Al5InSr5 in #187 by ML-r2SCAN => atomic volume 29 Å3/atom
As3F11O15P2Zr4 in #1 by ML-r2SCAN => atomic volume 16 Å3/atom